Surrogate-model predictions for materials that may not exist.

With ML-r2SCAN+U, we obtain for CrGaO<sub>6</sub>Ru in P4<sub>2</sub>nm (at a temperature of 300 K) an isotopically pure lattice thermal conductivity of 14.2 W/(m K).
With ML-r2SCAN+U, we obtain for Ga<sub>3</sub>O<sub>6</sub>V in P-1 (at a temperature of 300 K) an isotopically pure lattice thermal conductivity of 12.4 W/(m K).
Calculations on Ba<sub>4</sub>Sb<sub>4</sub>Zr in P-43n (at a temperature of 300 K) with ML-r2SCAN+rVV10 yield an isotopically pure lattice thermal conductivity of 1.11 W/(m K).
With ML-r2SCAN, we obtain for Y3NbO7 in P-1 (at 300 K) an isotopically pure lattice thermal conductivity of 2.68 W/(m K).
With ML-r2SCAN, we obtain for AsCdNdO in R-3m a mean lattice thermal conductivity with one isotope of each element at 300 K by the Boltzmann equation in r2SCAN of 4.0 W/(m K).
Calculations on GaSnF7 in R-3 (at 300 K) with ML-r2SCAN+U yield an isotopically pure lattice thermal conductivity of 5.9 W/(m K).
Calculations on MnNa<sub>5</sub>O<sub>4</sub> in Pmn2<sub>1</sub> (at a temperature of 300 K) with ML-r2SCAN+U yield an isotopically pure lattice thermal conductivity of 2.25 W/(m K).
Calculations on VFeRuAl in F-43m (at 300 K) with ML-r2SCAN yield an isotopically pure lattice thermal conductivity of 47 W/(m K).
Calculations on Cu<sub>6</sub>GeS<sub>8</sub>W in F-43m (at a temperature of 300 K) with ML-r2SCAN+rVV10 yield an isotopically pure lattice thermal conductivity of 7.1 W/(m K).
Calculations on Al<sub>2</sub>Na<sub>2</sub>S<sub>6</sub>Si in Pnma with ML-r2SCAN yield a mean lattice thermal conductivity with one isotope of each element at 300 K by the Boltzmann equation in r2SCAN of 1.22 W/(m K).
With ML-r2SCAN+rVV10, we obtain for AgBa<sub>2</sub>GaSe<sub>4</sub> in Cm a mean lattice thermal conductivity with one isotope of each element at 300 K by the Boltzmann equation in r2SCAN of 0.52 W/(m K).
With ML-r2SCAN+U, we obtain for Bi2CoSnO6 in P-42c (at 300 K) an isotopically pure lattice thermal conductivity of 1.77 W/(m K).
With ML-r2SCAN, we obtain for AgAlMg<sub>2</sub>Se<sub>4</sub> in I-42m a mean lattice thermal conductivity with one isotope of each element at 300 K by the Boltzmann equation in r2SCAN of 2.77 W/(m K).
Calculations on Ca<sub>2</sub>EuPSb in P4mm (at a temperature of 300 K) with ML-r2SCAN+rVV10 yield an isotopically pure lattice thermal conductivity of 3.08 W/(m K).
With ML-r2SCAN, we obtain for Rh<sub>2</sub>S<sub>6</sub>W in P-31m (temperature: 300) a mean lattice thermal conductivity with one isotope of each element at 300 K by the Boltzmann equation in r2SCAN of 25.5 W/(m K).
Calculations on AuInMoS<sub>4</sub> in P2 (temperature: 300) with ML-r2SCAN+rVV10 yield a mean lattice thermal conductivity with one isotope of each element at 300 K by the Boltzmann equation in r2SCAN of 4.2 W/(m K).